Properties predicted by machine learning for possibly hypothetical materials:

Calculations on amorphous Si0.75Ca0.25O0.803N0.631 with ML-r2SCAN+rVV10 (remark: a learned potential made the glass) yield a modulus of elasticity of 119 GPa.